{"formula": "Cmce BaB2Se6(001)/P4_2/mnm SnO2(110) heterostructure", "xc": "ML-r2SCAN+rVV10 with HSE06 band edges", "valence band lineup (BaB2Se6 measured from SnO2) [eV]": 2.6}
{"formula": "Fm-3m SrF2(110)/Fd-3m Si(111) heterostructure, lattice match 4", "xc": "ML-r2SCAN+rVV10 with HSE06 band edges", "valence band lineup (SrF2 measured from Si) [eV]": -5.7}
{"formula": "Cmce BaSiN2(010)/P4/nmm LaSF(001) heterostructure", "xc": "ML-r2SCAN+rVV10 with HSE06 band edges", "valence band lineup (BaSiN2 measured from LaSF) [eV]": 2.1}
{"formula": "I4/mmm Cs2HgO2(001)/P6_3mc CdS(11-20) heterostructure", "xc": "ML-r2SCAN+rVV10 with HSE06 band edges", "valence band lineup (Cs2HgO2 measured from CdS) [eV]": 1.9}
{"formula": "P2_1/c TaON(100)/Immm CsO(011) heterostructure", "xc": "ML-r2SCAN+rVV10 with HSE06 band edges", "valence band lineup (TaON measured from CsO) [eV]": -2.1}
{"formula": "Pnma CaZrO3(010)/P-3m1 Ge2Sb2Te5(0001) heterostructure", "xc": "ML-r2SCAN+rVV10 with HSE06 band edges", "valence band lineup (CaZrO3 measured from Ge2Sb2Te5) [eV]": -2.1}
{"formula": "Fm-3m RbF(100) on Fd-3m Ge(110), fit 2", "xc": "ML-r2SCAN+rVV10 with HSE06 band edges", "valence band lineup (RbF measured from Ge) [eV]": -3.6}
{"formula": "P4_12_12 SiO2(100)/I-42d CuGaS2(110) heterostructure", "xc": "ML-r2SCAN+rVV10 with HSE06 band edges", "valence band lineup (SiO2 measured from CuGaS2) [eV]": -3.1}
{"formula": "R-3 MgTiO3(0001)/Fm-3m HfO2(111) heterostructure", "xc": "ML-r2SCAN+rVV10 with HSE06 band edges", "valence band lineup (MgTiO3 measured from HfO2) [eV]": 0.5}
{"formula": "R-3m KNdS2(0001)/Ima2 Sr2In2O5(100) heterostructure", "xc": "ML-r2SCAN+rVV10 with HSE06 band edges", "remark": "4f levels left out", "valence band lineup (KNdS2 measured from Sr2In2O5) [eV]": -0.3}
{"formula": "P2_1/c LaVO4(010)/P4_2/mnm SnO2(110) heterostructure, lattice match 3", "xc": "ML-r2SCAN+rVV10 with HSE06 band edges", "valence band lineup (LaVO4 measured from SnO2) [eV]": -0.3}
{"formula": "R-3m TlErS2(0001)/P3_221 SiO2(10-11) heterostructure, lattice match 2", "xc": "ML-r2SCAN+rVV10 with HSE06 band edges", "remark": "4f levels left out", "valence band lineup (TlErS2 measured from SiO2) [eV]": 4.6}